Estimates, from a fitted model

# ML-estimated band gap [eV]; ML-estimated melting point [kelvins]; ML-estimated atomic volume Ω [Å³]; ML-estimated θ_D [K]
Ba5NbAlW2O15, 3.6 1823 14.00 359
Cs₄CoSb₂Cl₁₂, 2.4 788 31.1 154
Cs₄EuSnI₈, 2.1 822 50.8 99.7
P3̄m1 NaLiNiS₂, 1.2 1158 17.11 322
Pt₅O₂(PO₄)₂, 2.0 1394 12.48 306
CaZrO₀.₂₈S₂.₇₂, 2.3 1613 20.8 352
Al₀.₁₂Co₀.₀₅₇Ga₀.₃₂₃In₀.₅P, 1.7 1261 22.4 344
Cs₃Cr₂P₃S₁₂, 1.7 1038 27.0 194
La₅P₂O₉Cl₃, 5.2 1749 16.96 326
KPrGeTe₄, 1.1 1070 35.3 142
CsPbBr0.73Cl2.27, 2.8 793 35.6 140
Y1.26Sc0.74O3, 5.7 2521 13.66 549
Sr₂.₉₉Mg₀.₀₁P₂O₈, 7.4 1913 12.85 456
Fm3̄m AgAs₀.₂₆P₀.₇₄S₂, 2.2 879 20.9 199
Al₀.₀₆In₀.₉₄P, 1.5 1263 25.1 308
Ba₄Fe₂S₃.₇Se₀.₃I₅, 1.9 1232 32.7 175
P1̄ HoH₄Br₃O₁₁, 4.8 584 12.98 269
GdMgO₃, 5.3 2135 11.63 497
P2₁2₁2₁ CsKZnGe₃Se₈, 2.3 897 29.4 168
KS3TiTl, 1.4 1008 25.3 197
CsBaF3, 9.8 1282 23.5 220
La4Se3S4, 1.7 1779 25.1 269
Cu2.05Mn0.9016Ca0.0784Sn0.99Se4, 1.2 1031 23.8 219
GaBi₃Te₆, 0.25 831 32.2 152